Estimated by a model fitted to DFT

With ML-predicted r2SCAN+rVV10, we obtain for cadmium(0001) on top of nickel monosilicide (111) (MnP type) (remark: this method has passed no lab check, and failed one on pairs that react) a work of separation of 1.6 J/m². With ML-predicted r2SCAN+rVV10, we obtain for YPt3(110) on AlInAs2(001) [zincblende (100)] (remark: this method failed a lab check: work of separation) a work of separation of 2.4 J/m². Calculations on I4/mmm Mn3Ga(001) on P-6m2 MoC(10-10) with ML-predicted r2SCAN+rVV10 yield a work of separation of 4.6 J/m². With ML-predicted r2SCAN+rVV10, we obtain for LaMg3(110) on gallium phosphide (100) (remark: this method failed a lab check: work of separation) a work of separation of 2.1 J/m². With ML-predicted r2SCAN+rVV10, we obtain for P4/mmm CuAu(001) on P21/m ZrS3(001) (remark: this method failed a lab check: work of separation) a work of separation of 1.6 J/m². With ML-predicted r2SCAN+rVV10, we obtain for copper(001) on top of tungsten disilicide (110) (molybdenum disilicide type) (remark: this method has passed no lab check, and failed one on pairs that react) a work of separation of 3.4 J/m². Calculations on niobium phosphide (103) on titanium aluminide (001) with ML-predicted r2SCAN+rVV10 yield a work of separation of 4.7 J/m². Calculations on molybdenum diboride (10-11) on tantalum nitride (10-11) [P-62m] with ML-predicted r2SCAN+rVV10 yield a work of separation of 3.9 J/m². Calculations on titanium nitride (100) on strontium hydride chloride (001) with ML-predicted r2SCAN+rVV10 (remark: this method failed a lab check: work of separation) yield a work of separation of 0.5 J/m². With ML-predicted r2SCAN+rVV10, we obtain for BaMoO3(100) on lanthanum indate (100) (remark: this method failed a lab check: work of separation) a work of separation of 1.7 J/m². Calculations on Cs2Se3(110) on bismuth trifluoride (101) with ML-predicted r2SCAN+rVV10 yield a work of separation of 0.6 J/m². With ML-predicted r2SCAN+rVV10, we obtain for Y2BiO2(001) on tin telluride (111) (remark: this method failed a lab check: work of separation) a work of separation of 2 J/m². Calculations on R-3m PtCoO2(01-12) on C2/m Sc2Si2O7(110) with ML-predicted r2SCAN+rVV10 (remark: this method failed a lab check: work of separation) yield a work of separation of 0.9 J/m². With ML-predicted r2SCAN+rVV10, we obtain for strontium sulfide (100) on barium selenide (100) a work of separation of 0.4 J/m². Calculations on P4/nmm BaHI(001) on P42/mnm ZnSb2O6(100) with ML-predicted r2SCAN+rVV10 yield a work of separation of 0.6 J/m². Calculations on barium iodide (101) on beryllium selenide (110) with ML-predicted r2SCAN+rVV10 yield a work of separation of 0.4 J/m². With ML-predicted r2SCAN+rVV10, we obtain for gold(I) bromide (001) on strontium stannate (010) a work of separation of 0.4 J/m². With ML-predicted r2SCAN+rVV10, we obtain for copper scandium oxide (11-20) on strontium titanate (100) a work of separation of 1.6 J/m². With ML-predicted r2SCAN+rVV10, we obtain for α-W(110) on sodium oxide (110) (remark: this method failed a lab check: work of separation) a work of separation of 1.6 J/m². With ML-predicted r2SCAN+rVV10, we obtain for P63/mmc RhTe(10-10) on P63/mmc TiSe(10-10) a work of separation of 0.5 J/m². Calculations on VRh3(100) on cesium(110) with ML-predicted r2SCAN+rVV10 yield a work of separation of 1.1 J/m². Calculations on PdGa(100) on CuPN2(110) with ML-predicted r2SCAN+rVV10 (remark: this method failed a lab check: work of separation) yield a work of separation of 1.7 J/m². Calculations on P-31c Ti6O(0001) on P63/mcm Nb5N6(0001) with ML-predicted r2SCAN+rVV10 yield a work of separation of 4.7 J/m². With ML-predicted r2SCAN+rVV10, we obtain for Cmcm AgCuS(010) on I-42d CuGaTe2(110) a work of separation of 0.4 J/m².